Ti10Mn6Zn2CoMo3 [P4/mmm] | ML-r2SCAN | plasma energy 3.21 eV
SrRh2CuGe [P4/nmm] | ML-r2SCAN | plasma energy 3.54 eV
CoSn2Al6 [P-62m] | ML-r2SCAN | plasma energy 5.54 eV
Nd5Mg2Ni5S10 [R3m] | ML-r2SCAN | plasma energy 1.31 eV